Surrogate-model predictions

{"formula": "β-Mo2N(101)/cubic GaSb(100)", "xc": "surrogate r2SCAN+rVV10", "remark": "this method failed a lab check: work of separation", "work of separation W_sep [J m-2]": 3.32}
{"formula": "I4/mcm Cr5B3(101) on I-42d CuGaS2(101)", "xc": "surrogate r2SCAN+rVV10", "remark": "this method failed a lab check: work of separation", "work of separation W_sep [J m-2]": 2.98}